Learned estimates of DFT results for known or invented materials (not first-principles results).

Calculations on TbTh2Si2 in P4/mbm with ML-PBEsol + spin-orbit coupling yield a ρ(300 K) of 67 uOhm cm.
Calculations on non-crystalline (SiO2)0.718(Al2O3)0.231(Y2O3)0.051 with an ML model of a learned potential yield a specific mass of 2.61 g/cm3.
With ML-r2SCAN, we obtain for the (112) surface of SnClF in Pnma a surface energy per unit area of 0.15 J m⁻².
Calculations on a-Er0.6Sr0.4O1.3 on a 4H-SiC substrate with ML-r2SCAN with hybrid band edges (remark: a learned potential made the glass; this method failed a lab check; 4f levels left out) yield a conduction band offset (Er0.6Sr0.4O1.3 minus 4H-SiC) of -0.33 eV.
Calculations on K vacancy (V_K) diffusion in dipotassium tetrachloroplatinate in P4/mmm (ion charge: 1, path: the easiest) with ML-r2SCAN+rVV10 on a learned potential's paths yield a migration energy barrier of 0.58 eV.
With ML-r2SCAN, we obtain for CeMn4P2 in P42/mnm an average linear thermal expansion coefficient at 300 K of 14.6 10⁻⁶/K.
Calculations on LaSn3 on top of Ge (100) with ML-r2SCAN yield an interfacial energy of 0.28 J m⁻².
With ML-r2SCAN+rVV10, we obtain for MgGeSe2 in Pmc21 a directionally averaged lattice thermal conductivity κ_l at 300 K for a monoisotopic composition (Peierls–Boltzmann equation, r2SCAN) of 5.4 W m-1 K-1.
With ML-r2SCAN, we obtain for ordered Ba0.5Sr1.5InBiO6 in Cmm2 (remark: without LO-TO splitting) a highest-frequency Γ mode without LO–TO splitting of 688 cm⁻¹.
Calculations on Ca2AgSb in Fm-3m with ML-r2SCAN+rVV10 yield a ΔH_f of -0.79 eV/atom.
Calculations on interstitial S in YBiS3 in P21/m with ML-r2SCAN+rVV10 with HSE06 band edges (remark: further charges may be stable) yield a (0/+1) defect level above the top of the valence band of 0.55 eV.
Calculations on Fm-3m PbSe(111) on F-43m ThNiSn(110) with ML-r2SCAN+rVV10 (remark: this method failed a lab check) yield an ideal work of separation of 1.59 J m⁻².
With ML-r2SCAN, we obtain for WNiMg in Imm2 a bulk modulus K of 160 GPa.
With ML-r2SCAN, we obtain for Sr4CaGa6Ge3O20 in Pc a bulk modulus K of 79 GPa.
With ML-r2SCAN+rVV10 with HSE06 band edges, we obtain for Os (0001)/SrO (001) a barrier height Φ_Bn of 2.77 eV.
With an ML model of the study of a defect (r2SCAN, against HSE06's band edges, with one trapped carrier's self-interaction removed), we obtain for Pt at an interstitial site in lithium metaniobate in R3c (remark: further charges may be stable) a ΔH_f of the defect at E_F = E_VBM + E_g/2 in its most favorable growth limit of 1.17 eV.
With ML-r2SCAN+rVV10, we obtain for P6/mmm TiB2(0001) on P63/mmc Nd(0001) (remark: this method failed a lab check) an ideal work of separation of 4.88 J m⁻².
Calculations on Sr2GaNbO6 in Fm-3m with ML-r2SCAN yield an ε_s of 33.8.
With ML-r2SCAN, we obtain for Ti2SnB in P63/mmc a ΔH_f of -0.64 eV/atom.
Calculations on Ni4PtO5 in C2/m with ML-r2SCAN+U+rVV10 yield a ΔH_f of -0.97 eV/atom.
With ML-r2SCAN+rVV10 with HSE06 band edges, we obtain for Pt2Si (100) [I4/mmm] on a Ge2Sb2Te5 (0001) [P-3m1] substrate (remark: this method failed a lab check) a barrier height Φ_Bn of 0.08 eV.
With ML-HSE06, we obtain for Co on Si's site in SiC in F-43m (remark: further charges may be stable) a (0/+1) defect level above the top of the valence band of 1.05 eV.
With ML-r2SCAN, we obtain for a dilute S impurity in indium metal in P63/mmc a solution energy relative to the elemental solute of 0.20 eV.
With ML-r2SCAN, we obtain for non-crystalline (Ga2O3)0.25(ZnO)0.412(GeO2)0.338 (remark: a learned potential made the glass) a zero-frequency dielectric constant of 10.9.